## CrNb2V3(PO4)6 (space group P222_1)
ML-r2SCAN+U results
transverse sound speed: 4.06 km/s

## Sc10Ga8Pd12Ru4Au (space group P4/mmm)
ML-r2SCAN meta-GGA results
transverse sound speed: 2.63 km/s

## Gd2CdS4 (space group Fd-3m)
ML-r2SCAN+rVV10 results
transverse sound speed: 2.07 km/s

## HfNiIr (space group Cmcm)
ML-r2SCAN meta-GGA results
transverse sound speed: 2.31 km/s

## KHSO4 (space group P1)
ML-r2SCAN meta-GGA results
transverse sound speed: 2.22 km/s

## HoEu2Au2 (space group P2_1/m)
ML-r2SCAN meta-GGA results
transverse sound speed: 1.22 km/s

## Y4TiNi5 (space group F222)
ML-r2SCAN meta-GGA results
transverse sound speed: 2.08 km/s

## Y3AgPdS7 (space group P6_3)
ML-r2SCAN meta-GGA results
transverse sound speed: 2.50 km/s

## MnTh2Ga3 (space group P4/mmm)
ML-r2SCAN meta-GGA results
transverse sound speed: 2.23 km/s

## ScMn6Co4Ru4 (space group P-4m2)
ML-r2SCAN meta-GGA results
transverse sound speed: 3.10 km/s

## LaYSi6 (space group P4/mmm)
ML-r2SCAN meta-GGA results
transverse sound speed: 3.25 km/s

## KCaWReO8 (space group I-4)
ML-r2SCAN meta-GGA results
transverse sound speed: 2.06 km/s

## Ti3Ni34TeO40 (space group P2_1)
ML-r2SCAN meta-GGA results
transverse sound speed: 3.76 km/s

## Cu2Ir3Pt8Rh12Au15 (space group C2/m)
ML-r2SCAN meta-GGA results
transverse sound speed: 1.84 km/s

## Mn5AuGe2 (space group I4/mmm)
ML-r2SCAN meta-GGA results
transverse sound speed: 2.57 km/s

## Sc4Ir3Ag (space group P4/mmm)
ML-r2SCAN meta-GGA results
transverse sound speed: 2.50 km/s

## Sr4YSn3Te12 (space group Im-3m)
ML-r2SCAN meta-GGA results
transverse sound speed: 1.78 km/s

## Sr3Te2Se (space group Imm2)
ML-r2SCAN meta-GGA results
transverse sound speed: 1.92 km/s

## Sr3CuGe3 (space group C2/m)
ML-r2SCAN meta-GGA results
transverse sound speed: 2.57 km/s

## Sr2CaTe3 (space group P-3m1)
ML-r2SCAN+rVV10 results
transverse sound speed: 2.28 km/s

## Nb4FeNi6P4 (space group P-1)
ML-r2SCAN meta-GGA results
transverse sound speed: 3.61 km/s

## Fe2CoRhZn (space group Cmce)
ML-r2SCAN meta-GGA results
transverse sound speed: 2.87 km/s

## Sc3Co8Cu (space group R3m)
ML-r2SCAN meta-GGA results
transverse sound speed: 2.21 km/s

## LaPtIr2 (space group R-3m)
ML-r2SCAN meta-GGA results
transverse sound speed: 2.19 km/s